Surrogate-model predictions

| Compound | Symmetry | Case | Theory | Migration barrier [eV] |
|---|---|---|---|---|
| GaP | F-43m | Sn migration by the interstitial mechanism, zinc-blende, charge +2 | surrogate DFT (r2SCAN) | 1.35 |
| Si | Fd-3m | Sn migration by the vacancy mechanism, diamond-cubic, on Si's site, paired with a vacancy of Si, charge +2 | surrogate DFT (r2SCAN) | 1.69 |
| TiO2 | I41/amd | H migration by the interstitial mechanism, anatase, charge -1 | surrogate hybrid DFT (HSE06) | 0.71 |
| tetragonal SnO | - | K_i diffusion, +1 charge state | ML-DFT (r2SCAN) | 0.6 |
| diamond-cubic C | - | vacancy-mediated cobalt diffusion on the carbon sublattice, neutral | estimated DFT (r2SCAN) | 7.28 |
| CaF2 | Fm-3m | Si migration by the interstitial mechanism, fluorite-type, charge 0 | ML-hybrid DFT (HSE06) | 0.89 |
| 4H-SiC | - | vacancy-mediated tin diffusion on the carbon sublattice, -2 charge state | surrogate DFT (r2SCAN) | 4.53 |
| bixbyite Sc2O3 | - | vacancy-mediated fluorine diffusion on the oxygen sublattice, +3 charge state | ML-estimated hybrid DFT (HSE06) | 1.04 |
| tetragonal ZrO2 | - | W_i diffusion, +6 charge state | ML-predicted hybrid DFT (HSE06) | 3.27 |
| rutile GeO2 | - | Pd_i diffusion, neutral | ML-estimated hybrid DFT (HSE06) | 0.36 |
| rhombohedral YOF | - | P_i diffusion, +3 charge state | surrogate DFT (r2SCAN) | 1.6 |
| ordered crystalline ZnGaInO4 | - | P_i diffusion, +1 charge state | ML-DFT (r2SCAN) | 1.11 |
| bixbyite Y2O3 | - | vacancy-mediated strontium diffusion on the yttrium sublattice, -4 charge state | surrogate DFT (r2SCAN) | 2.68 |
| GaAs | - | Ni_i diffusion, +2 charge state | ML-predicted DFT (r2SCAN) | 0.62 |